ML-r2SCAN predicts that ordered Zn0.5Cd0.5SiSb2 (C2, monoclinic) has a mean lattice thermal conductivity with one isotope of each element at 300 K by the Boltzmann equation in r2SCAN of 8.0 W/(m K).
ML-r2SCAN gives SnRhNb half-Heusler a mean lattice thermal conductivity with one isotope of each element at 300 K by the Boltzmann equation in r2SCAN of 19.9 W/(m K).
ML-r²SCAN+rVV10 gives WAg2MgS2O4 (P-1, triclinic) (300 K) an isotopically pure lattice thermal conductivity of 1.49 W/(m K).
ML-r2SCAN gives RaSr2O6 (C2/m, monoclinic) (300 K) an isotopically pure lattice thermal conductivity of 2.63 W/(m K).
ML-r2SCAN predicts that InCaH5 (Pnma, orthorhombic) has a mean lattice thermal conductivity with one isotope of each element at 300 K by the Boltzmann equation in r2SCAN of 1.94 W/(m K).
ML-r²SCAN+rVV10 predicts that Rb4As2S5 (Cc) (temperature: 300) has a mean lattice thermal conductivity with one isotope of each element at 300 K by the Boltzmann equation in r2SCAN of 0.39 W/(m K).
ML-r2SCAN predicts that InAuGeS3 (Cmcm, orthorhombic) (300 K) has an isotopically pure lattice thermal conductivity of 1.37 W/(m K).
ML-r²SCAN+rVV10 predicts that GaIn4CuSe8 (P-42m, tetragonal) (300 K) has an isotopically pure lattice thermal conductivity of 3.5 W/(m K).
ML-r²SCAN+rVV10 gives GaAl4P5 (Cmc21) a mean lattice thermal conductivity with one isotope of each element at 300 K by the Boltzmann equation in r2SCAN of 43 W/(m K).
ML-r2SCAN predicts that benjaminite Bi7Ag3S12 has a mean lattice thermal conductivity with one isotope of each element at 300 K by the Boltzmann equation in r2SCAN of 0.65 W/(m K).
ML-r²SCAN+rVV10 gives PbCa2SrSe4 (P4/mmm, tetragonal) a mean lattice thermal conductivity with one isotope of each element at 300 K by the Boltzmann equation in r2SCAN of 4.1 W/(m K).
ML-r²SCAN+rVV10 gives ordered Na0.875Li0.125Sn (Pa-3, cubic) (temperature: 300) a mean lattice thermal conductivity with one isotope of each element at 300 K by the Boltzmann equation in r2SCAN of 0.49 W/(m K).
ML-r²SCAN+U gives melilite-type MnBa2Si2O7 (300 K) an isotopically pure lattice thermal conductivity of 2.58 W/(m K).
ML-r2SCAN predicts that CaRa3Ge4O12 (Pm, monoclinic) (300 K) has an isotopically pure lattice thermal conductivity of 1.87 W/(m K).
ML-r²SCAN+rVV10 gives Cs2VSe16 (P1) (temperature: 300) a mean lattice thermal conductivity with one isotope of each element at 300 K by the Boltzmann equation in r2SCAN of 0.297 W/(m K).
ML-r2SCAN predicts that SnIn2NiO6 (R3, rhombohedral) (300 K) has an isotopically pure lattice thermal conductivity of 11.9 W/(m K).
ML-r2SCAN gives GaRhO3 (R3m) (temperature: 300) a mean lattice thermal conductivity with one isotope of each element at 300 K by the Boltzmann equation in r2SCAN of 55 W/(m K).
ML-r²SCAN+rVV10 predicts that BeSe2IBr2Cl (Fm-3, cubic) (300 K) has an isotopically pure lattice thermal conductivity of 0.46 W/(m K).
ML-r2SCAN gives BiEu3O6 (Cmm2) (at 300 K) an isotopically pure lattice thermal conductivity of 2.75 W/(m K).
ML-r²SCAN+rVV10 gives KGaSc2SnP4 (R3m) a mean lattice thermal conductivity with one isotope of each element at 300 K by the Boltzmann equation in r2SCAN of 6.1 W/(m K).
ML-r²SCAN+rVV10 predicts that PtCu2SiS4 (I4/mmm, tetragonal) has a mean lattice thermal conductivity with one isotope of each element at 300 K by the Boltzmann equation in r2SCAN of 6.8 W/(m K).
ML-r2SCAN predicts that Ba2ZrTiS6 (Cm) (at 300 K) has an isotopically pure lattice thermal conductivity of 1.31 W/(m K).
ML-r²SCAN+rVV10 gives ZnGa2TeSe3 (P1) (at 300 K) an isotopically pure lattice thermal conductivity of 7.9 W/(m K).
ML-r2SCAN gives YTbO2(O2) (Cm) (at 300 K) an isotopically pure lattice thermal conductivity of 13.9 W/(m K).